Surrogate-model predictions

1. Al(110) with a LaRh2(110) overlayer: ML-r2SCAN+rVV10 work of separation 3.7 J m⁻²